formula & symmetry & case & functional & remark & result \\
\hline
a-Hf52Se48 (at.%) & - & - & ML-r²SCAN & a learned potential made the glass & low-frequency dielectric constant 18.1 \\
Hf15SiO32 & Im-3m & vacancy on the O sublattice (V_O) & ML-HSE & further charges may be stable & ε(0/-) − Ev 4.77 eV \\
Rb5GaCl8 & F-43m & - & ML-r2SCAN+rVV10 & - & predicted electronic band gap 4.30 eV \\
a-(TiO2)0.543(HfO2)0.228(Nb2O5)0.087(SiO2)0.141 & - & - & ML-r²SCAN & a learned potential made the glass & low-frequency dielectric constant 20.3 \\
BaOs gate electrode on a-Al2O3 & - & - & ML-r²SCAN & a learned potential made the glass & unrelaxed W_sep 1.80 J m⁻² \\
AgHfF6 & Fm-3m & - & ML-r²SCAN & - & B0 67 GPa \\
Zr2Si in contact with ZnO(0001) & - & - & ML-r2SCAN with HSE06 band edges & this method failed a lab check & n-type Schottky barrier height -0.54 eV \\
Pd(111) on Pd2Si(11−21) (Fe2P structure) & - & - & ML-r2SCAN+rVV10 & this method failed a lab check & work of separation 3.64 J m⁻² \\